Within ML-DFT-r2SCAN, BaNb4O6 (space group No. 123) is found to have a plasma frequency of 3.29 eV. Within ML-DFT-r2SCAN, Sc3Zr8 (space group No. 71) is found to have a plasma frequency of 2.92 eV. Within ML-DFT-r2SCAN, La5AuIn2 (space group No. 55) is found to have a plasma frequency of 1.92 eV. Within ML-DFT-r2SCAN, CaLaZnSi3 (space group No. 69) is found to have a plasma frequency of 3.01 eV. YSn3Se6 (space group No. 8) was studied in ML-r²SCAN+rVV10, where its plasma frequency equals 1.77 eV. Within ML-DFT-r2SCAN, La2Mg2Ru (space group I4/mmm) is found to have a plasma frequency of 3.96 eV. Within ML-DFT-r2SCAN, VP (space group No. 194) is found to have a plasma frequency of 2.48 eV. Au12Zn6In (space group No. 148) was studied in ML-DFT-r2SCAN, where its plasma frequency equals 6.17 eV. Zr9TiCu16Pd (space group No. 4) was studied in ML-DFT-r2SCAN, where its plasma frequency equals 2.11 eV. Within ML-r²SCAN+rVV10, AlCu2Ag4P4 (space group No. 65) is found to have a plasma frequency of 3.88 eV. InAlOCl (space group No. 59) was studied in ML-DFT-r2SCAN, where its plasma frequency equals 3.48 eV. Within ML-DFT-r2SCAN, UV30C30H (space group No. 148) is found to have a plasma frequency of 2.81 eV.